# Learned estimates of DFT results for known or invented materials (not calculations)

Calculations on Ca3Cu3P (Cmcm) with ML-r²SCAN yield a volume of 20.6 Å³/atom.